| compound | symmetry | system | theory | impurity solution energy relative to its pure element [eV] |
|---|---|---|---|---|
| rhombohedral Sb (antimony) | R-3m | dilute As dopant | ML-r²SCAN+rVV10 | 0.1 |
| Pt (platinum) | - | dilute Rh dopant | ML-r2SCAN | -0.2 |
| Pd | Fm-3m | dilute Cu solute | ML-r2SCAN | -0.2 |
| Mo (molybdenum) | - | dilute Al dopant | ML-r2SCAN | -0.7 |